Surrogate-model predictions

Compound; System; Method; Result
monoclinic ZrO₂; Co–C complex (Coᵢ–C_O); ML-predicted HSE06 hybrid DFT; association energy (energy cost of separating the pair) for C_O³⁺ + Coᵢ⁺ -> (C_O–Coᵢ)⁴⁺ 0.16 eV
theta-Al₂O₃; Be–vacancy complex (Beᵢ–V_O); ML-HSE06 hybrid DFT; association energy (energy cost of separating the pair) for E_F = E_v + E_g/2 0.87 eV